Estimated by a model fitted to DFT

crystal, symmetry, system, method, result
α-Al2O3, -, complex of Ga replacing an Al atom and a Na interstitial, ML-predicted HSE06, neutral complex dissociation energy 1.09 eV
rhombohedral LaAlO3, R-3c, Y on La's site next to a vacancy of Al, surrogate HSE06, binding energy (positive if they attract) (between neutral defects) 0.16 eV
beta-Ga2O3, C2/m, Li in place of one Ga atom next to a Cr interstitial, surrogate HSE06, binding energy associated with Li_Ga(-1) + Cr_i(+2) → Li_Ga–Cr_i(+1) 3.3 eV
β-Si3N4, -, Ga on the Si site paired with Zr substituting for Si, surrogate HSE06, "complex binding energy, Ga_Si(0) + Zr_Si(0) → Ga_Si–Zr_Si(0) 0.08 eV"
"hafnon, HfSiO4", -, sulfur at an oxygen site beside boron in place of one silicon atom, ML-estimated HSE06, binding energy (positive if they attract) (Fermi level at mid-gap) 0.84 eV
zinc-blende AlAs, -, Ag_Al-Al_As pair, ML-estimated HSE06, neutral complex dissociation energy 1.88 eV
HfZrO4, Pc, "complex of W at a site normally held by Hf and the Li_Zr substitutional defect at nearest-neighbour separation, an ordered alloy", ML-predicted HSE06, binding energy (attraction positive) for Li_Zr(-3) + W_Hf(0) → Li_Zr–W_Hf(-3) 0.18 eV
periclase (MgO), -, complex of N substituting for O and a Be atom at an interstitial site, estimated HSE06, reaction energy gain for N_O(0) + Be_i(+2) → N_O–Be_i(+2) 0.41 eV
monoclinic ZrO2, P21/c, "nearest-neighbor pair of an extra, interstitial hydrogen atom and substitutional antimony on the zirconium sublattice", ML-estimated HSE06, binding energy evaluated at the conduction band's bottom 0.04 eV
fluorite CaF2, -, nearest-neighbour pair of Si on the F sublattice and the F interstitial, estimated HSE06, pair binding energy (Si_F(0) + F_i(-1) → Si_F–F_i(-1)) 1.51 eV
polar orthorhombic HfO2, -, Fe_Hf-Be_i complex, estimated HSE06, reaction energy gain for Fe_Hf(+1) + Be_i(+2) → Fe_Hf–Be_i(+3) -0.12 eV
3C-GaP, -, one Mo atom in place of a host Ga atom in the first coordination shell of Mg on the Ga sublattice, ML-estimated HSE06, binding energy with the Fermi level at mid-gap 0.44 eV